Learned estimates of DFT results

We ran ML-r2SCAN on Hf2ZrO in Pnna and found that its Im ε_inter at ħω = 0.75 eV is 30.5. We ran ML-r2SCAN on hexagonal SrAu4Sn6 in #187 and found that its Im ε_inter at ħω = 0.75 eV is 90. We ran ML-r2SCAN on tetragonal YZnAuSi2 in #119 and found that its Im ε_inter at ħω = 0.75 eV is 33.0. We ran ML-r2SCAN on monoclinic Ni9GePt6O in #8 and found that its Im ε_inter at ħω = 0.75 eV is 73. We ran ML-r2SCAN on tetragonal La2Ti2CuAgPt4 in #139 and found that its Im ε_inter at ħω = 0.75 eV is 39.9. We ran ML-r2SCAN on tetragonal HfNi2Ir in #123 and found that its Im ε_inter at ħω = 0.75 eV is 26.8. When hexagonal Sr2Au2BiP in #187 is calculated with ML-r2SCAN+rVV10, the Im ε_inter at ħω = 0.75 eV is 9.1. We ran ML-r2SCAN on monoclinic Pt2CuZn3 in #8 and found that its Im ε_inter at ħω = 0.75 eV is 44.9. We ran ML-r2SCAN on orthorhombic Zr3Te in #63 and found that its Im ε_inter at ħω = 0.75 eV is 46.5. When monoclinic MgAg4Zn2Al2 in #12 is calculated with ML-r2SCAN, the Im ε_inter at ħω = 0.75 eV is 58. When monoclinic TiZn2Cu3Ag2 in #8 is calculated with ML-r2SCAN, the Im ε_inter at ħω = 0.75 eV is 44.4. When tetragonal SrRu2Al2C in #123 is calculated with ML-r2SCAN, the Im ε_inter at ħω = 0.75 eV is 31.0. When CaPt5Sb in P4/mmm is calculated with ML-r2SCAN, the Im ε_inter at ħω = 0.75 eV is 27.2. When monoclinic Ba8CuPt2Sn in #10 is calculated with ML-r2SCAN, the Im ε_inter at ħω = 0.75 eV is 24.4. When Ca5InZn2 in I4/mcm is calculated with ML-r2SCAN, the Im ε_inter at ħω = 0.75 eV is 45.6. We ran ML-r2SCAN on monoclinic Pd6Pt3Cu in #11 and found that its Im ε_inter at ħω = 0.75 eV is 88. We ran ML-r2SCAN on ScGeCu3 in Cmcm and found that its Im ε_inter at ħω = 0.75 eV is 45.1. When rhombohedral NiAuGa2 in #166 is calculated with ML-r2SCAN, the Im ε_inter at ħω = 0.75 eV is 24.8. When Ta4Cr3Ir in Pmmm is calculated with ML-r2SCAN, the Im ε_inter at ħω = 0.75 eV is 38.2. When Nd5NbIn11Ni6Au in P4mm is calculated with ML-r2SCAN, the Im ε_inter at ħω = 0.75 eV is 44.2. We ran ML-r2SCAN on orthorhombic Au3Al2 in #62 and found that its Im ε_inter at ħω = 0.75 eV is 67. We ran ML-r2SCAN on tetragonal Y2NiCuC in #123 and found that its Im ε_inter at ħω = 0.75 eV is 23.5. When tetragonal TiHf2InN in #123 is calculated with ML-r2SCAN, the Im ε_inter at ħω = 0.75 eV is 40.4. When cubic LaZr4ZnCu7 in #225 is calculated with ML-r2SCAN, the Im ε_inter at ħω = 0.75 eV is 58. We ran ML-r2SCAN+rVV10 on triclinic La10N2Br15 in #2 and found that its Im ε_inter at ħω = 0.75 eV is 6.8. We ran ML-r2SCAN on monoclinic La2Ta3Ge4 in #14 and found that its Im ε_inter at ħω = 0.75 eV is 33.4. We ran ML-r2SCAN on orthorhombic ordered Pd2Ge0.5Si0.5 in #63 and found that its Im ε_inter at ħω = 0.75 eV is 35.6. We ran ML-r2SCAN+rVV10 on monoclinic Gd6C2O in #12 and found that its Im ε_inter at ħω = 0.75 eV is 22.8. When Sc5SnRu5C10 in Cm is calculated with ML-r2SCAN, the Im ε_inter at ħω = 0.75 eV is 19.3. We ran ML-r2SCAN on SrHfRh2In in I-4m2 and found that its Im ε_inter at ħω = 0.75 eV is 38.0. When tetragonal Ta2AlAu in #123 is calculated with ML-r2SCAN, the Im ε_inter at ħω = 0.75 eV is 42.4. When trigonal Ni2PtBi2 in #156 is calculated with ML-r2SCAN, the Im ε_inter at ħω = 0.75 eV is 52.